Rough figures, taken from calculations and perturbed at random.

This section concerns gold diffusing interstitially in bulk 2H-WSe2 (charge state +1) (remark: r2SCAN's barrier changed by -0.12 eV from the smaller supercell to the larger, so it may not be converged in the cell's size), whose migration barrier in the (0 0 1) plane in approximate HSE06 is about 0.03 eV.
For a system consisting of antimony diffusing interstitially in rhombohedral TaLiO3 (charge state +3), the approximate r2SCAN migration barrier in the (0 0 1) plane is 3.89 eV.
Result for indium diffusing interstitially in bixbyite Sc2O3 (charge state +1), approximate r2SCAN level, 3D migration barrier: about 1.4 eV.
The approximate r2SCAN result for the E_mig along [0 0 1] of calcium diffusing interstitially in α-quartz SiO2 (charge state +2) is about 0.4 eV.
For the migration barrier in the (0 1 0) plane of He migration by the interstitial mechanism in HfZrO4 (Pc, ordered ferroelectric, charge 0), approximate r2SCAN yields 1.33 eV.
The approximate r2SCAN number for the 3D migration barrier of iron diffusing interstitially in MgO (charge state +2, unpaired electrons: 4) is about 0.79 eV.
In the case of iron diffusing interstitially in diamond-cubic C (charge state 0, unpaired electrons: 2), the 3D migration barrier from approximate r2SCAN is about 1.2 eV.
Modelling magnesium diffusing interstitially in hexagonal BN (charge state +2) with approximate HSE06, one finds that the migration barrier in the (0 0 1) plane is 1.30 eV.
Approximate r2SCAN | ruthenium diffusing interstitially in Ge (charge state 0, unpaired electrons: 2) | 3D migration barrier | 0.1 eV
The 3D migration barrier that approximate r2SCAN assigns to calcium diffusing interstitially in AlAs (charge state +2) is 1.4 eV.
Modelling phosphorus diffusing interstitially in garnet Al5Y3O12 (charge state +5) with approximate HSE06, one finds that the 3D migration barrier is 2.93 eV.
